These calculated values have been blurred a little, so none is exact

h-BN in P63/mmc, Be on B's site next to a vacancy of N by approximate HSE06 => binding energy (neutral pair from neutral constituents, energy cost of separating the pair) 5.35 eV
baddeleyite (zirconia), Zr-site Y next to Zr-site Nb (Y_Zr–Nb_Zr) by approximate HSE06 => binding energy (neutral pair from neutral constituents, energy cost of separating the pair) 4.09 eV
hexagonal gallium nitride, Ga-site Cd next to N-site C (Cd_Ga–C_N) by approximate HSE06 => transition level ε(−/2+) measured from the VBM 1.24 eV
cubic molybdenum (Mo) in Im-3m, diffusion of the Ga_Mo-Va_Mo complex, bcc by approximate r2SCAN => 3D migration barrier 1.39 eV
cubic magnesium oxide (MgO) in Fm-3m, migration of the Cl interstitial, rock-salt, q=-1 by approximate HSE06 => 3D migration barrier 0.57 eV
alpha-alumina, Al-site Zr next to O-site F (Zr_Al–F_O) by approximate HSE06 => binding energy (F_O^{-} + Zr_Al^{-} ⇌ (F_O-Zr_Al)^{2-}, energy cost of separating the pair) 2.28 eV
diamond cubic silicon in Fd-3m, O interstitial next to a Se substitutional (O_i–Se_Si) by approximate HSE06 => binding energy (neutral pair from neutral constituents, energy cost of separating the pair) 0.66 eV
monoclinic ordered Hf0.5Zr0.5O2 in Pc, migration of the Ga interstitial, ordered ferroelectric, q=+1 by approximate HSE06 => barrier to migration in the [1 0 0] direction 1.34 eV
wurtzite AlN in P63mc, Mg on Al's site next to Mg on Al's site by approximate HSE06 => binding energy (neutral pair from neutral constituents, energy cost of separating the pair) 0.93 eV
4H-silicon carbide, native C interstitial next to C-site P (C_i–P_C) by approximate HSE06 => binding energy (EF at midgap, energy cost of separating the pair) 0.47 eV
baddeleyite-type hafnium oxide, Hf-site Y next to Hf-site Ti (Y_Hf–Ti_Hf) by approximate HSE06 => binding energy (Ti_Hf^{0} + Y_Hf^{-} ⇌ (Ti_Hf-Y_Hf)^{-}, energy cost of separating the pair) 0.7 eV
diamond-cubic Ge in Fd-3m, Bi on Ge's site next to Sn on Ge's site by approximate HSE06 => binding energy (EF at the VBM, energy cost of separating the pair) -0.04 eV
zinc-blende aluminum arsenide in F-43m, As-site C next to Al-site Be (C_As–Be_Al) by approximate HSE06 (remark: Be_Al–C_As(0) may not be converged) => binding energy (EF at the VBM, energy cost of separating the pair) -0.14 eV
zinc-blende ZnSe in F-43m, vacant Se site next to Se-site Cl (Va_Se–Cl_Se) by approximate HSE06 (remark: the host may rearrange around Cl_Se–v_Se(+1)) => binding energy (Cl_Se^{+} + Va_Se^{0} ⇌ (Cl_Se-Va_Se)^{+}, energy cost of separating the pair) -0.48 eV
cubic yttrium oxide in Ia-3, vacant O site next to Y-site Si (Va_O–Si_Y) by approximate HSE06 (remark: some electrons of Si_Y(-2) may be the host's own) => binding energy (Si_Y^{2-} + Va_O^{-} ⇌ (Si_Y-Va_O)^{3-}, energy cost of separating the pair) 1.76 eV
orthorhombic disilicon dinitride oxide (Si2N2O) in Cmc21, N on the O site next to Si-site B (N_O–B_Si) by approximate HSE06 => binding energy (B_Si^{0} + N_O^{+} ⇌ (B_Si-N_O)^{+}, energy cost of separating the pair) 1.49 eV
α-quartz SiO2 in P3221, C on O's site next to a vacancy of O by approximate HSE06 (remark: the host may rearrange around C_O–v_O(+4); C_O–v_O(+4) may not be converged; C_O–v_O(+2) has rearranged away from the named sites; the host may rearrange around C_O–v_O(+2); a lower state of C_O–v_O(+2) may be missing; C_O–v_O(+2) may not be converged) => transition level ε(2+/4+) measured down from the CBM 7.13 eV
monoclinic IGZO (InGaZnO4) in P2/m, migration of the Sb interstitial, ordered crystalline, q=+3 by approximate r2SCAN (remark: In r2SCAN a form with the displaced host atom further from the guest, or the host further rearranged, lies up to 0.3 eV below the lowest compact form) => barrier to migration in the [0 1 0] direction 1.13 eV
bixbyite scandium oxide, Sc-site Mg next to Sc-site Al (Mg_Sc–Al_Sc) by approximate HSE06 (remark: the host may rearrange around Al_Sc–Mg_Sc(+1); the host may rearrange around Al_Sc–Mg_Sc(+2)) => transition level ε(+/2+) measured down from the CBM 5.67 eV
zinc-blende GaAs in F-43m, B on Ga's site next to Mg on Ga's site by approximate HSE06 => binding energy (EF at the CBM, energy cost of separating the pair) 0.22 eV
rutile SnO2 in P42/mnm, Ga on Sn's site next to In on Sn's site by approximate HSE06 => binding energy (Ga_Sn^{-} + In_Sn^{-} ⇌ (Ga_Sn-In_Sn)^{2-}, energy cost of separating the pair) -0.16 eV
sphalerite-type cadmium telluride, Te-site P next to Te-site Cl (P_Te–Cl_Te) by approximate HSE06 (remark: the host may rearrange around Cl_Te–P_Te(+2); the host may rearrange around P_Te(+1)) => binding energy (Cl_Te^{+} + P_Te^{+} ⇌ (Cl_Te-P_Te)^{2+}, energy cost of separating the pair) -0.42 eV
InGaAs2 in P-4m2, Cl migration by the interstitial mechanism, ordered zinc-blende, charge -1 by approximate r2SCAN (remark: The lowest form's or the saddle's largest moves, in the smaller cell and then in HSE06, add up to over 0.8 Å, so HSE06's value is less sure) => 2D migration barrier in the (0 0 1) plane 1.24 eV